Formula & Method & Remark & Form. energy [eV atom⁻¹] \\
\hline
amorphous Te41Se59 & ML-r2SCAN+D3 & a learned potential made the glass & 0.08 \\